Values estimated by a neural network for materials that may not exist

Formula  Space group  System  Theory  Ionization potential [eV]
lithium gallium silicide (LiGaSi)  F-43m  (100) surface, from the bulk band edges  ML-DFT-HSE06  3.88
yttrium copper magnesium antimonide (YCuMgSb<sub>2</sub>)  P3m1  (10-10) surface, from the bulk band edges  ML-DFT-r2SCAN  3.46
PaPt<sub>6</sub>RhSb<sub>8</sub>SnTh<sub>6</sub>(100) surface  F-43m  from the bulk band edges  ML-DFT-HSE06  4.43
strontium aluminum fluoride (SrAlF<sub>5</sub>)  P2<sub>1</sub>2<sub>1</sub>2<sub>1</sub>  (012) surface, from the bulk band edges  ML-DFT-HSE06  10.62
Ge<sub>3</sub>O<sub>8</sub>Zn<sub>2</sub>(210) surface  P4<sub>3</sub>32  from the bulk band edges  ML-DFT-HSE06  8.65
Na<sub>3</sub>S<sub>2</sub>SbSe<sub>2</sub>(100) surface  C2  from the bulk band edges  ML-DFT-HSE06  6.18
beryllium manganese sulfide (Be<sub>15</sub>MnS<sub>16</sub>)  I-43m  (110) surface, from the bulk band edges  ML-DFT-r2SCAN  6.30
Cs3GaNi4F14  P21/c  (001) surface, from the bulk band edges  ML-DFT-HSE06  7.15
Hg4SiO4  P-1  (01-1) surface, from the bulk band edges  ML-r2SCAN+rVV10  6.22
actinium neptunium oxide (Ac<sub>6</sub>NpO<sub>12</sub>)  R-3  (01-15) surface, from the bulk band edges  ML-DFT-HSE06  5.64
cesium nickel chloride (Cs<sub>3</sub>NiCl<sub>5</sub>)  I4/mcm  (101) surface, from the bulk band edges  ML-r2SCAN+U+rVV10  6.61
ZnSe  P63mc  (10-10) surface, from the bulk band edges  ML-DFT-HSE06  6.37
bismuth gallium sulfide (Bi<sub>3</sub>Ga<sub>5</sub>S<sub>12</sub>)  P2  (10-1) surface, from the bulk band edges  ML-DFT-r2SCAN  6.42
O<sub>3</sub>Sb<sub>2</sub>(110) surface  P-1  from the bulk band edges  ML-r2SCAN+rVV10  5.39
MoP2O7  P21/c  (010) surface, from the bulk band edges  ML-DFT-HSE06  8.10
C<sub>4</sub>H<sub>14</sub>CdCl<sub>4</sub>B<sub>2</sub>(010) surface  P2<sub>1</sub>/c  from the bulk band edges  ML-r2SCAN+rVV10  7.32
IInSe<sub>3</sub>(10-11) surface  P-31m  from the bulk band edges  ML-r2SCAN+rVV10  5.81
Cd<sub>3</sub>O<sub>5</sub>Si(102) surface  P4/nmm  from the bulk band edges  ML-DFT-HSE06  6.91
AsO<sub>5</sub>P(11-1) surface  C2  from the bulk band edges  ML-DFT-r2SCAN  9.68
Cs<sub>2</sub>F<sub>6</sub>FeK double perovskite(111) surface  -  from the bulk band edges  ML-DFT-HSE06  6.30
potassium rhodium fluoride (K<sub>2</sub>RhF<sub>5</sub>)  Cmcm  (010) surface, from the bulk band edges  ML-DFT-HSE06  5.85
alpha-Cu<sub>2</sub>O<sub>7</sub>V<sub>2</sub>(100) surface  -  from the bulk band edges  ML-DFT-r2SCAN  7.38
vanadium bismuth oxide (VBiO<sub>4</sub>)  I4<sub>1</sub>md  (100) surface, from the bulk band edges  ML-DFT-HSE06  7.24
As<sub>2</sub>CuGa<sub>3</sub>Se<sub>2</sub>(112) surface  P-4m2  from the bulk band edges  ML-DFT-HSE06  5.28
sodium strontium tin selenide (NaSrSnSe)  F-43m  (111) surface, from the bulk band edges  ML-r2SCAN+rVV10  3.02
B<sub>4</sub>S<sub>13</sub>Sr<sub>7</sub>(110) surface  C2/c  from the bulk band edges  ML-r2SCAN+rVV10  5.55
magnesium manganese selenide (Mg<sub>2</sub>MnSe<sub>3</sub>)  Cc  (010) surface, from the bulk band edges  ML-DFT-HSE06  6.78
Li<sub>4</sub>O<sub>5</sub>Se(1-13) surface  P-1  from the bulk band edges  ML-DFT-HSE06  7.38
KLi<sub>3</sub>O<sub>4</sub>Si(110) surface  I4/m  from the bulk band edges  ML-DFT-r2SCAN  4.46
Bi2PdO4  P4/ncc  (211) surface, from the bulk band edges  ML-DFT-HSE06  4.96
ILaO<sub>4</sub>Y<sub>2</sub>(110) surface  P4/mmm  from the bulk band edges  ML-DFT-HSE06  5.83
lanthanum silver molybdenum oxide (LaAgMo<sub>2</sub>O<sub>8</sub>)  C2/m  (11-1) surface, from the bulk band edges  ML-DFT-HSE06  7.85